Q: What does ML-r2SCAN + SOC give for CsNaZrF6 (space group P-31c, trigonal)?
A: The conduction-band spin-splitting constant α is 0.0000 eV Å.

Task: estimate the ML-r2SCAN + SOC result for AgP3O8 (space group C2/m, monoclinic).
Answer: conduction-band spin-splitting constant α 0.0000 eV Å

Task: estimate the ML-r2SCAN + SOC result for K4ZrHg2I10Br2 (space group P-1, triclinic).
Answer: conduction-band spin-splitting constant α 0.0000 eV Å

Task: estimate the ML-r2SCAN + SOC result for KHo2InS8 (space group P2/c, monoclinic).
Answer: conduction-band spin-splitting constant α 0.0000 eV Å

Task: estimate the ML-r2SCAN + SOC result for Cu2ZnSnTe2S2 (space group C2).
Answer: conduction-band spin-splitting constant α 0.9254 eV Å

Task: estimate the ML-r2SCAN + SOC result for C12H16O2 (space group P-1, triclinic).
Answer: conduction-band spin-splitting constant α 0.0000 eV Å

Task: estimate the ML-r2SCAN + SOC result for KTlS5 (space group Cm, monoclinic).
Answer: conduction-band spin-splitting constant α 0.5259 eV Å

Q: What does ML-r2SCAN + SOC give for NaScSe3S (space group P-1, triclinic)?
A: The conduction-band spin-splitting constant α is 0.0000 eV Å.

Q: What does ML-r2SCAN + SOC give for Ba2GaTaO6 (space group I4/m)?
A: The conduction-band spin-splitting constant α is 0.0000 eV Å.

Q: What does ML-r2SCAN + SOC give for C2H4Sb2Ca4 (space group P-1, triclinic)?
A: The conduction-band spin-splitting constant α is 0.0000 eV Å.

Task: estimate the ML-r2SCAN + SOC result for YSbO3 (space group R3m, rhombohedral).
Answer: conduction-band spin-splitting constant α 0.1255 eV Å

Task: estimate the ML-r2SCAN + SOC result for C4H16N10O6Si (space group P-1).
Answer: conduction-band spin-splitting constant α 0.0000 eV Å

Q: What does ML-r2SCAN + SOC give for Tl3AgI4 (space group Cmcm, orthorhombic)?
A: The conduction-band spin-splitting constant α is 0.0000 eV Å.

Q: What does ML-r2SCAN + SOC give for Rb2TiGe9Te10Se2 (space group P2/m, monoclinic)?
A: The conduction-band spin-splitting constant α is 0.0000 eV Å.

Q: What does ML-r2SCAN + SOC give for C7H7Br2P (space group P21/c)?
A: The conduction-band spin-splitting constant α is 0.0000 eV Å.

Q: What does ML-r2SCAN + SOC give for BaLaCu4Se4 (space group P2_1/c, monoclinic)?
A: The conduction-band spin-splitting constant α is 0.0000 eV Å.

Q: What does ML-r2SCAN + SOC give for CaMg3Sn2Ge2N8 (space group Pmma, orthorhombic)?
A: The conduction-band spin-splitting constant α is 0.0000 eV Å.

Task: estimate the ML-r2SCAN + SOC result for ordered Na0.5Rb0.5F (space group R-3m, rhombohedral).
Answer: conduction-band spin-splitting constant α 0.0000 eV Å

Q: What does ML-r2SCAN + SOC give for MgZn2Sb6Se12 (space group P2_1/m, monoclinic)?
A: The conduction-band spin-splitting constant α is 0.0000 eV Å.

Task: estimate the ML-r2SCAN + SOC result for Rb2PbS2 (space group P21/c).
Answer: conduction-band spin-splitting constant α 0.0000 eV Å

Q: What does ML-r2SCAN + SOC give for Pb3Bi2Se2O4 (space group R-3m, rhombohedral)?
A: The conduction-band spin-splitting constant α is 0.0000 eV Å.

Q: What does ML-r2SCAN + SOC give for HgCaSe2 (space group Pnma, orthorhombic)?
A: The conduction-band spin-splitting constant α is 0.0000 eV Å.

Q: What does ML-r2SCAN + SOC give for Cu2InAlTe4 (space group I-42m, tetragonal)?
A: The conduction-band spin-splitting constant α is 0.3088 eV Å.

Task: estimate the ML-r2SCAN + SOC result for FrRbH2 (space group P4/nmm, tetragonal).
Answer: conduction-band spin-splitting constant α 0.0000 eV Å